# Learned estimates of DFT results for possibly hypothetical materials (not first-principles results)

| compound | symmetry | system | method | remark | result |
|---|---|---|---|---|---|
| non-crystalline As-Te-S-Ge (35 at.% Te, 7 at.% S and 3 at.% Ge, balance As) | - | - | an ML model of a learned potential | - | density (d) 4.95 g/cm3 |
| Mg₅Be₇As₈ | P-42m | beryllium antisite on the arsenic site, in the growth regime where the defect forms most readily | ML-r²SCAN+rVV10 with HSE06 band edges | further charges may be stable | formation energy for EF in the middle of the band gap 2.54 eV |